Pnma ThS2(001) on P-4m2 AlGaAs2(100) [zincblende (110)] / ML-r2SCAN+rVV10 (remark: this method failed a lab check) / work of separation: 0.96 J/m²
BaCu4S3(011) [Cmcm] with an In(101) [I4/mmm] overlayer / ML-r2SCAN+rVV10 (remark: this method failed a lab check) / work of separation: 0.86 J/m²
Ca2Ge(001) [Pnma] with a PtIn2(111) [Fm-3m] overlayer / ML-r2SCAN+rVV10 (remark: this method failed a lab check) / work of separation: 1.42 J/m²
Ca4As2O(001) [I4/mmm] with a Ba3As2O8(01-12) [R-3m] overlayer / ML-r2SCAN+rVV10 (remark: this method failed a lab check) / work of separation: 0.78 J/m²
CdGeAs2(100) [I-42d] with a KZnF3(100) [Pm-3m] overlayer / ML-r2SCAN+rVV10 (remark: this method failed a lab check) / work of separation: 0.66 J/m²
Bi2O3(10-1) [P21/c] with a Sr2NBr(10-11) [R-3m] overlayer / ML-r2SCAN+rVV10 (remark: this method failed a lab check) / work of separation: 0.70 J/m²
NaI(100) [Fm-3m] with a Bi2Te2S(0001) [R-3m] overlayer / ML-r2SCAN+rVV10 (remark: this method failed a lab check) / work of separation: 0.21 J/m²
SrSn(111) [Cmcm] with a ZrB2(11-20) [P6/mmm] overlayer / ML-r2SCAN+rVV10 (remark: this method failed a lab check) / work of separation: 2.10 J/m²
I-42d AgAlS2(103) on Fm-3m ThO2(111) / ML-r2SCAN+rVV10 (remark: this method failed a lab check) / work of separation: 1.15 J/m²
Ti5Al2C3(0001) [R-3m] with a PtSb(10-10) [P63/mmc] overlayer / ML-r2SCAN+rVV10 (remark: this method failed a lab check) / work of separation: 3.37 J/m²
Ge(110) [Fd-3m] with an YSi2(001) [I41/amd] overlayer / ML-r2SCAN+rVV10 (remark: this method failed a lab check) / work of separation: 1.67 J/m²
ZnSiO3(0001) [R-3] with a TmAu(100) [Pm-3m] overlayer / ML-r2SCAN+rVV10 (remark: this method failed a lab check) / work of separation: 2.56 J/m²
I-4 Ni3P(100) on I4/mcm Ta2B(001) / ML-r2SCAN+rVV10 (remark: this method failed a lab check) / work of separation: 5.04 J/m²
P63mc MoN(10-11) on P63mc ZnS(0001)A [4H polytype] / ML-r2SCAN+rVV10 (remark: this method failed a lab check) / work of separation: 1.83 J/m²
Im-3m Cr(100) on Fm-3m YN(100) / ML-r2SCAN+rVV10 (remark: this method failed a lab check) / work of separation: 1.67 J/m²
ThCl4(101) [I41/amd] with an In(101) [I4/mmm] overlayer / ML-r2SCAN+rVV10 (remark: this method failed a lab check) / work of separation: 0.24 J/m²